Machine-learning estimates, not calculations

ZrO2 [P42/nmc], Ta(i)^+3, tetragonal by surrogate r2SCAN -> kinetic barrier to long-range diffusion 2.24 eV
wurtzite GaN, F_i-N_i complex by ML-predicted HSE06 -> energy gain upon F_i(-1) + N_i(-1) → F_i–N_i(-2) 0.16 eV
anatase TiO2, vanadium at an interstitial site complexed with H at an interstitial site by ML-DFT-HSE06 -> binding energy (positive if they attract) (H_i(+1) + vanadium_i(0) → H_i–vanadium_i(+1)) 0.11 eV
Si3N4 [P63/m], +1 state of Zn on interstitial sites, β-phase by ML-predicted r2SCAN -> migration barrier 0.12 eV
zinc-blende GaAs [F-43m], Be-on-Ga substitution as a nearest neighbour of substitutional P on the Ga site by surrogate HSE06 -> defect-pair binding energy for Be_Ga(-1) + P_Ga(0) → Be_Ga–P_Ga(-1) 0.1 eV
monoclinic HfO2, first-neighbour pair formed by substitutional I on the O site and Y at a site normally held by Hf by surrogate HSE06 -> pair binding energy (I_O(+1) + Y_Hf(-1) → I_O–Y_Hf(0)) 0.57 eV
ZrSiO4 [I41/amd], S_O-Ta_Si pair by ML-HSE06 (remark: shallow levels aren't counted) -> transition level below conduction band (+1/0) 1.39 eV
4H-SiC, As-on-C substitution next to a vanadium-on-Si substitution by ML-HSE06 -> pair binding energy (isolated defects minus complex) for neutral defects 2.37 eV
bulk hexagonal BN, Sr at a site normally held by B immediately neighbouring a single H interstitial by ML-estimated HSE06 -> energy lowering upon pairing, Sr_B(-1) + H_i(-1) → Sr_B–H_i(-2) 0.39 eV
zinc-blende ZnS, Ta(i) [+2] by ML-estimated r2SCAN -> activation energy for migration 1.16 eV
sinoite (Si2N2O), nearest-neighbor pair of a C_i interstitial and substitutional Ge on the Si sublattice by surrogate HSE06 -> association energy for Ge_Si(-2) + C_i(-2) → Ge_Si–C_i(-4) -1.59 eV
wurtzite ZnO, Ti_Zn + V_Zn complex carrying total charge 0 by surrogate r2SCAN -> migration enthalpy 1.4 eV
β-Ga2O3, germanium replacing a gallium atom paired with a Na_Ga substitution by estimated HSE06 -> neutral complex dissociation energy 3.69 eV
Hf0.5Zr0.5O2 in hafnia's polar orthorhombic form, with Hf and Zr in alternate (001) planes, Cu at a site normally held by Hf next to a vacant Hf site by estimated HSE06 (remark: shallow levels aren't counted) -> ε(-4/-5) above the valence band maximum 2.3 eV
zinc-blende ZnTe, single Cd atom replacing Zn in the first coordination shell of a single Co interstitial by ML-estimated HSE06 -> E_B (neutral) 0.12 eV
AlN [P63mc], Pt interstitial carrying total charge +2, wurtzite by estimated r2SCAN -> migration enthalpy 1.6 eV
silicon, manganese interstitial beside selenium substituting for silicon by ML-HSE06 -> binding energy (positive if they attract) (between neutral defects) 1.05 eV
cubic BAs [F-43m], nearest-neighbour configuration of substitutional In on the B site and an interstitial H atom by ML-HSE06 (remark: shallow levels aren't counted) -> transition level above valence band (0/-1) 0.95 eV
rutile GeO2, F interstitial in the first coordination shell of one Na atom in an interstitial position by surrogate HSE06 -> energy gain upon F_i(-1) + Na_i(+1) → F_i–Na_i(0) 0.82 eV
SnO2, interstitial Cr carrying total charge +6, rutile by ML-r2SCAN -> energy barrier for diffusion (excluding formation) 1.08 eV
zinc-blende CdTe, I on Te's site next to W on Cd's site by ML-predicted HSE06 -> binding energy in the neutral charge state 0.34 eV
germanium, nearest-neighbour pair of P at a site normally held by Ge and the Cl_i defect by surrogate HSE06 -> binding energy of the neutral pair 0.68 eV
wurtzite BeO [P63mc], complex of substitutional Sr on the Be site and P on the O sublattice at nearest-neighbour separation by ML-HSE06 -> binding energy, neutral complex from neutral partners 1 eV
rock-salt TaC, O substituting Ta and migrating via a Ta vacancy by estimated r2SCAN -> migration barrier 5.21 eV